ML estimates for known or invented materials

Hg2SrO3 (space group Pmmn)
functional: ML-r2SCAN+U+rVV10
bulk modulus: 57 GPa

Cu$_{2}$AsF (111) surface (space group P1)
functional: ML-DFT (r2SCAN)
surface energy: 0.39 J/m²